Machine-learning estimates for possibly hypothetical materials:

When BaCuSi in P-6m2 is calculated with ML-r2SCAN (remark: without LO-TO splitting), the ω_max(Γ) is 280 1/cm.
When NaInMo2O8 in I-4 is calculated with ML-r2SCAN (remark: without LO-TO splitting), the ω_max(Γ) is 918 1/cm.